# Learned estimates of DFT results for materials that may not exist (not first-principles results)

We ran ML-r2SCAN+rVV10 with HSE06 band edges on V(110) on LaAlO3(10−10) (rhombohedral perovskite structure) and found that its n-type barrier height is 1.37 eV.

We ran ML-r2SCAN+rVV10 with HSE06 band edges on the Y2Si2O7(111)–Ba(110) interface and found that its n-type barrier height is 1.15 eV.

When the Li3PO4(110)–Pd(111) interface is calculated with ML-r2SCAN+rVV10 with HSE06 band edges, the n-type barrier height is 5.18 eV.

When the β-silicon nitride-structured Si3N4(10−10)–Mo(110) interface is calculated with ML-r2SCAN+rVV10 with HSE06 band edges, the n-type barrier height is 3.24 eV.

We ran ML-r2SCAN+rVV10 with HSE06 band edges on the LaPO4(010)–NiAl(110) interface and found that its n-type barrier height is 3.36 eV.

When the 4H-structured SiC(10−10)–In(101) interface is calculated with ML-r2SCAN+rVV10 with HSE06 band edges, the n-type barrier height is 1.63 eV.

We ran ML-r2SCAN+rVV10 with HSE06 band edges on the AlF3(01−12)–CuPd(110) interface and found that its n-type barrier height is 2.16 eV.

When the α-cristobalite-structured SiO2(101)–Ag(111) interface is calculated with ML-r2SCAN+rVV10 with HSE06 band edges, the n-type barrier height is 3.64 eV.